# Predictions of a model fitted to DFT (not first-principles results)

- Sr-Ga-Sn compound SrGa2Sn3 (Cmcm): ML-DFT (r2SCAN) interband ε2 (1.25 eV) 45.9
- calcium iridium boride Ca2Ir6B (Fm-3m): ML-DFT (r2SCAN) permittivity at 633 nm (ε1) -12.4